Surrogate-model predictions for real and hypothetical materials (not calculations).

amorphous Al90Nb10 oxide / ML-r2SCAN meta-GGA (remark: a learned potential made the glass) / static k value: 10
glassy In0.53Sn0.25Si0.22O1.735 / ML-r2SCAN meta-GGA (remark: a learned potential made the glass) / static k value: 13
glassy Ti0.64Te0.36O2 / ML-r2SCAN meta-GGA (remark: a learned potential made the glass) / static k value: 26
glassy Pb0.83Nb0.17O1.255 / ML-r2SCAN meta-GGA (remark: a learned potential made the glass) / static k value: 22
glassy Al0.55Mg0.26Ti0.19O1.465 / ML-r2SCAN meta-GGA (remark: a learned potential made the glass) / static k value: 11
amorphous In62B22Zr16 oxynitride with 50% N / ML-r2SCAN meta-GGA (remark: a learned potential made the glass) / static k value: 20
glassy Ta0.64Ti0.31Nb0.05O2.345 / ML-r2SCAN meta-GGA (remark: a learned potential made the glass) / static k value: 22
glassy Ge35S24Se26Te15 / ML-r2SCAN meta-GGA (remark: a learned potential made the glass) / static k value: 11